Approximate values from a learned model for materials that may not exist (not calculations)

When Sr7Pd in R-3m is calculated with ML-r2SCAN, the real part ε_1 of the complex permittivity for 633 nm light is -7.7.